Estimates for ideal, clean interfaces

Q: What does estimated r2SCAN+rVV10 give for Nb₃Pt (110) (Pm3̄n) grown on Ir₃Si (110) (I4/mcm)?
A: The ideal work of separation is 6.15 J/m².

Q: What does estimated r2SCAN+rVV10 give for Ta₄AlC₃ (0001) (P6₃/mmc) grown on TaIr₃ (111) (Pm3̄m)?
A: The ideal work of separation is 5.69 J/m².

Task: estimate the estimated r2SCAN+rVV10 result for Fm-3m Rh(100) on Fm-3m Li2O(111) (remark: this method failed a lab check: work of separation).
Answer: ideal work of separation 1.09 J/m²

Task: estimate the estimated r2SCAN+rVV10 result for MnAl (001) (P4/mmm) grown on V₃Si (111) (Pm3̄n).
Answer: ideal work of separation 4.35 J/m²

Task: estimate the estimated r2SCAN+rVV10 result for CoSi (100) (P2₁3) grown on TiH₂ (101) (I4/mmm).
Answer: ideal work of separation 2.47 J/m²

Q: What does estimated r2SCAN+rVV10 give for Nb (110) (Im3̄m) grown on BaSnO₃ (100) (Pm3̄m) (remark: this method failed a lab check: work of separation)?
A: The ideal work of separation is 3.3 J/m².

Task: estimate the estimated r2SCAN+rVV10 result for TaP (101) (I4₁md) grown on CsCuO (110) (Cmcm) (remark: this method failed a lab check: work of separation).
Answer: ideal work of separation 0.75 J/m²

Q: What does estimated r2SCAN+rVV10 give for TiGe₂ (010) (Fddd) grown on LaGa₂ (0001) (P6/mmm)?
A: The ideal work of separation is 2.3 J/m².

Task: estimate the estimated r2SCAN+rVV10 result for Fm-3m NiO(100) on I4/mmm Sr2ZnN2(001).
Answer: ideal work of separation 0.94 J/m²

Task: estimate the estimated r2SCAN+rVV10 result for ScNi₂ (110) (Fd3̄m) grown on SiO₂ (011̄1) (P3₂21) (remark: this method failed a lab check: work of separation).
Answer: ideal work of separation 3.07 J/m²

Task: estimate the estimated r2SCAN+rVV10 result for MoB (001) (I4₁/amd) grown on BeO₂H₂ (001) (P2₁2₁2₁) (remark: this method failed a lab check: work of separation).
Answer: ideal work of separation 0.84 J/m²

Task: estimate the estimated r2SCAN+rVV10 result for VH₂ (110) (Fm3̄m) grown on CdS (101̄0) (P6₃mc) (remark: this method failed a lab check: work of separation).
Answer: ideal work of separation 1.21 J/m²

Q: What does estimated r2SCAN+rVV10 give for SrGa₄ (101) (I4/mmm) grown on Ta₂Si (101) (I4/mcm)?
A: The ideal work of separation is 2.81 J/m².

Task: estimate the estimated r2SCAN+rVV10 result for I-42d AgAlSe2(103) on P63mc AlN(10-10).
Answer: ideal work of separation 0.88 J/m²

Task: estimate the estimated r2SCAN+rVV10 result for Cmcm TaB(010) on P-6m2 TaN(10-10).
Answer: ideal work of separation 4.05 J/m²

Q: What does estimated r2SCAN+rVV10 give for TiW (100) (Fd3̄m) [bcc (100)] grown on CoAl (110) (Pm3̄m)?
A: The ideal work of separation is 3.87 J/m².

Task: estimate the estimated r2SCAN+rVV10 result for Pm-3m VIr3(110) on Pm-3m VRh3(110).
Answer: ideal work of separation 7.1 J/m²

Task: estimate the estimated r2SCAN+rVV10 result for PrHg (110) (Pm3̄m) grown on PtSn₂ (110) (Fm3̄m).
Answer: ideal work of separation 1.9 J/m²

Task: estimate the estimated r2SCAN+rVV10 result for Mo₃Si (100) (Pm3̄n) grown on TaAs (001) (I4₁md).
Answer: ideal work of separation 5.55 J/m²

Q: What does estimated r2SCAN+rVV10 give for FeAs₂ (010) (Pnnm) grown on CuAlSe₂ (103) (I4̄2d)?
A: The ideal work of separation is 0.77 J/m².

Task: estimate the estimated r2SCAN+rVV10 result for Ta₂Te₃ (201̄) (C2/m) grown on Rb₂PtCl₆ (100) (Fm3̄m) (remark: this method failed a lab check: work of separation).
Answer: ideal work of separation 0.18 J/m²

Task: estimate the estimated r2SCAN+rVV10 result for Pb (100) (Fm3̄m) grown on Ti₅Si₃ (101̄0) (P6₃/mcm).
Answer: ideal work of separation 2.13 J/m²

Task: estimate the estimated r2SCAN+rVV10 result for SrSe (100) (Fm3̄m) grown on Li₃Sb (110) (Fm3̄m).
Answer: ideal work of separation 0.74 J/m²

Q: What does estimated r2SCAN+rVV10 give for Bi₂O₂Se (101) (I4/mmm) grown on SrCuAs (0001) (P6₃/mmc)?
A: The ideal work of separation is 1.35 J/m².

Task: estimate the estimated r2SCAN+rVV10 result for BiGaO₃ (100) (Pcca) grown on PtF₄ (010) (Fdd2).
Answer: ideal work of separation 1.06 J/m²

Task: estimate the estimated r2SCAN+rVV10 result for Mo₃B₂ (110) (P4/mbm) grown on Nb₃Sn (110) (Pm3̄n).
Answer: ideal work of separation 6.1 J/m²

Task: estimate the estimated r2SCAN+rVV10 result for Ag₃Sn (100) (Pmmn) grown on MoB (001) (I4₁/amd).
Answer: ideal work of separation 2.31 J/m²

Task: estimate the estimated r2SCAN+rVV10 result for P21/c Ca3WO6(010) on Pna21 BiInO3(100).
Answer: ideal work of separation 2.12 J/m²

Task: estimate the estimated r2SCAN+rVV10 result for Pd (111) in contact with ReB₂ (112̄0) (remark: this method has passed no lab check, and failed one on pairs that react).
Answer: ideal work of separation 4.6 J/m²

Q: What does estimated r2SCAN+rVV10 give for Fm-3m Co2FeGa(100) on Fm-3m Li2O(111) (remark: this method failed a lab check: work of separation)?
A: The ideal work of separation is 1.03 J/m².

Task: estimate the estimated r2SCAN+rVV10 result for Fm-3m NiSi2(110) on P2/c YTaO4(001) (remark: this method failed a lab check: work of separation).
Answer: ideal work of separation 0.67 J/m²

Q: What does estimated r2SCAN+rVV10 give for P-6m2 MoP(10-11) on P63/mmc Ti(10-11)?
A: The ideal work of separation is 4.64 J/m².